Learned estimates of DFT results (not calculations)

Calculations on PbNpF6 [Fm-3m] with ML-DFT-r2SCAN yield a formation enthalpy of -3.37 eV/atom.
Calculations on Sr2Zr12Al5Cu3Ni24 [P1] with ML-DFT-r2SCAN yield a formation enthalpy of -0.44 eV/atom.